Surrogate-model predictions:

Compound	Space group	Method	Remark	Result
melt-quenched amorphous (SiO2)0.824(La2O3)0.129(P2O5)0.047	-	ML-r2SCAN	a learned potential made the glass	static dielectric constant 7.4
LaMgCuAg	R3m	ML-r2SCAN	-	shear modulus 21 GPa
Pnma IrSi(010) on Fm-3m MgO(100)	-	ML-r2SCAN+rVV10 with HSE06 band edges	this method failed a lab check	electron barrier 3.3 eV
Rh/diamond (001) Schottky contact	-	ML-r2SCAN with HSE06 band edges	this method failed a lab check	electron barrier 4.4 eV